formula  space group  system  theory  remark  result
FeMn₇Se₈  No. 64  -  ML-r2SCAN, quasi-harmonic to first order  -  r²SCAN orientation-averaged coefficient of linear thermal expansion at room temperature 14 ×10⁻⁶ K⁻¹
Cs₂Sb₂As₄Te  No. 2  Sb_Cs + Cs_Sb antisite pair, charge: 0  ML-r2SCAN+rVV10  -  E_f (close antisite pair) 1.6 eV
amorphous Sb₆₃Si₂₄S₉Te₄  -  -  ML-r2SCAN+rVV10  a learned potential made the glass  dens. 5.2 g/cm^3
amorphous TiO₂-doped SiO₂ (22 mol% TiO₂)  -  -  ML-hybrid DFT (HSE06)  a learned potential made the glass  estimated energy gap including band tails 5.1 eV
Ga₀.₅Al₀.₅As–In₀.₃₇₅Al₀.₅Ga₀.₁₂₅P heterointerface on a (001) AlAs₀.₁₂₅P₀.₈₇₅ substrate  -  -  ML-HSE06 + spin-orbit coupling  this method failed a lab check  VBO (Al₀.₅Ga₀.₅As − In₀.₃₇₅Al₀.₅Ga₀.₁₂₅P) 0.6 eV
Pb (111) on YAlO₃ (100) (orthorhombic perovskite type)  -  -  ML-r2SCAN+rVV10  this method failed a lab check  work of separation 0.6 J m-2
Al₃Ti₄(101̄1)  No. 191  -  ML-DFT (r2SCAN)  -  surface energy 2.1 J m-2
cubic ScPtSb (110)/orthorhombic GeS (001) junction  -  -  ML-r2SCAN+rVV10 with HSE06 band edges  -  VBO (ScPtSb − GeS) 0.8 eV
BiNaRb₂(112̄0)  No. 194  -  ML-r2SCAN+rVV10  -  surface energy 0.3 J m-2
IrGaNb  No. 141  -  ML-DFT (r2SCAN)  -  shear modulus G 91 GPa
C₁₁H₁₆N₄O₅  No. 4  -  ML-DFT (r2SCAN)  without LO-TO splitting  highest-frequency Γ mode without LO–TO splitting 3381 cm-1
BCuO₃  No. 123  -  ML-r2SCAN+U+rVV10  -  estimated band gap 0.3 eV